The reference value for the ML-estimated lattice constant a of SrTl3 (Pm-3m) is 4.19 Angstrom.